Rough figures, taken from calculations and perturbed at random

| Crystal | Symmetry | Case | Functional | Remark | Result |
|---|---|---|---|---|---|
| wurtzite AlN | P63mc | O in place of one N atom paired with Sc in place of one Al atom | approximate HSE06 | - | binding energy (Fermi level at the conduction band's bottom) 0.76 eV |
| diamond cubic Si | Fd-3m | complex of Au substituting for Si and a Te_Si substitution | approximate HSE06 | - | binding energy in the neutral charge state 1.73 eV |
| 4H-SiC | P63mc | boron on the silicon site paired with oxygen in place of one carbon atom | approximate HSE06 | - | binding energy of the complex formed via B_Si(-1) + O_C(+2) → B_Si–O_C(+1) 2.49 eV |
| wurtzite ZnO | P63mc | Ag-on-Zn substitution with the Na-on-Zn substitution as its nearest neighbour | approximate HSE06 | a level of Na_Zn may be missing | binding energy (positive if they attract) (between neutral defects) 0.86 eV |
| HfZrO4 | Pc | 1NN complex of a single Ti atom replacing Hf with a single Ga atom replacing Hf, an ordered alloy | approximate HSE06 | - | complex binding energy, Ga_Hf(-1) + Ti_Hf(-1) → Ga_Hf–Ti_Hf(-2) -0.28 eV |
| ferroelectric orthorhombic HfO2 | - | nearest-neighbor pair of tantalum replacing a hafnium atom and magnesium replacing a hafnium atom | approximate HSE06 | the host may rearrange around Mg_Hf(0) | binding energy, neutral complex from neutral partners 3.94 eV |